Estimates from a network trained on simulations (not first-principles results).

[ML-r2SCAN+U] CoGeLa2Mo3O11 (#4): largest spin moment within a sphere = 2.49 μB
[ML-r2SCAN meta-GGA] GeV4Se8 (Imm2): largest spin moment within a sphere = 1.63 μB
[ML-r2SCAN meta-GGA] CaCr8P8Y3 (#123): largest spin moment within a sphere = 2.69 μB
[ML-r2SCAN meta-GGA] CuNi3Rh2Zr12 (#124): largest spin moment within a sphere = 0.17 μB
[ML-r2SCAN meta-GGA] Ca2Co2Nb (#71): largest spin moment within a sphere = 1.10 μB
[ML-r2SCAN+U] H2Mn3NaO12P3 (#15): largest spin moment within a sphere = 4.28 μB
[ML-r2SCAN meta-GGA] BeCuO6Pt (#163): largest spin moment within a sphere = 0.58 μB
[ML-r2SCAN+U] F8V2W (#12): largest spin moment within a sphere = 2.04 μB
[ML-r2SCAN meta-GGA] AgIrTeO6 (P-31c): largest spin moment within a sphere = 0.65 μB
[ML-r2SCAN+U] AlO6RuV (#102): largest spin moment within a sphere = 1.13 μB
[ML-r2SCAN+U] LiCoBr2F (Fmmm): largest spin moment within a sphere = 2.56 μB
[ML-r2SCAN meta-GGA] InNbV (#38): largest spin moment within a sphere = 1.37 μB
[ML-r2SCAN+rVV10] CrCsSe4Sn (#6): largest spin moment within a sphere = 2.97 μB
[ML-r2SCAN meta-GGA] Re8Al9Ge7 (P3m1): largest spin moment within a sphere = 0.37 μB
[ML-r2SCAN+U] LaAlNi3O6 (Pnnm): largest spin moment within a sphere = 1.63 μB
[ML-r2SCAN meta-GGA] AgAs2CaFe (#119): largest spin moment within a sphere = 3.12 μB
[ML-r2SCAN meta-GGA] CoGe2La4 (#11): largest spin moment within a sphere = 0.59 μB
[ML-r2SCAN meta-GGA] Cu11LaO20Pb2Sr4 (#62): largest spin moment within a sphere = 0.51 μB
[ML-r2SCAN meta-GGA] Mn2Ta9S6 (P-62m): largest spin moment within a sphere = 1.62 μB
[ML-r2SCAN+rVV10] Nb2S6V (#12): largest spin moment within a sphere = 1.58 μB
[ML-r2SCAN meta-GGA] Gd7VP16Pt32 (P-1): largest spin moment within a sphere = 7.02 μB
[ML-r2SCAN+U+rVV10] I8Mn2Sn (#12): largest spin moment within a sphere = 4.52 μB
[ML-r2SCAN meta-GGA] Cu4IrNb (#216): largest spin moment within a sphere = 0.35 μB
[ML-r2SCAN meta-GGA] LaNpTaMo6Se11 (Pm): largest spin moment within a sphere = 3.86 μB